| formula | space group | functional | result |
|---|---|---|---|
| TlInCl2 | P213 | ML-r²SCAN+rVV10 | mh 1.1 mₑ |
| P4N4Cl8 | P42/n, No. 86 | ML-r²SCAN+rVV10 | mh 7 mₑ |
| ZnH4Rb(ZnH3)4PZnH2S3·ZnH3 | P-1, No. 2 | ML-r²SCAN+rVV10 | mh 3 mₑ |
| C14H19NO3S | P-1, No. 2 | ML-r²SCAN+rVV10 | mh 12 mₑ |
| lutetium gallium telluride (LuGaTe3) | Ama2, No. 40 | ML-r²SCAN+rVV10 | mh 0.5 mₑ |
| zinc molybdenum oxide (Zn2MoO4) | C2/c, No. 15 | ML-r²SCAN+rVV10 | mh 0.8 mₑ |
| Cs6La6Pu2Sc2S19 | R-3m, No. 166 | ML-r²SCAN+rVV10 | mh 2.6 mₑ |
| Si2H8CoCrN2O4 | P21/c, No. 14 | ML-r²SCAN+rVV10 | mh 14 mₑ |
| thallium chromium vanadium sulfide (TlCr3V2S8) | Cm, No. 8 | ML-r2SCAN | mh 2.9 mₑ |
| cesium calcium protactinium selenide (Cs3Ca2PaSe6) | C2/m, No. 12 | ML-r²SCAN+rVV10 | mh 2.4 mₑ |
| ZnSiTeO6 | P-31c, No. 163 | ML-r2SCAN | mh 4 mₑ |
| barium silver scandium sulfide (BaAgScS3) | Pnma, No. 62 | ML-r²SCAN+rVV10 | mh 0.9 mₑ |
| nickel bismuth oxide (NiBi2O4) | Imma, No. 74 | ML-r²SCAN+U | mh 1.6 mₑ |
| C6H8Cl2N2Zr | P2/c, No. 13 | ML-r²SCAN+rVV10 | mh 4 mₑ |
| BeSi4Ag8Hg3Te16 | Pc, No. 7 | ML-HSE06 with spin-orbit coupling where it matters, averaged at 300 K, over all directions | ⟨mh*⟩ (HSE06) 0.6 mₑ |
| cesium beryllium vanadium sulfide (CsBeVS3) | P63/mmc, No. 194 | ML-r²SCAN+rVV10 | mh 2.5 mₑ |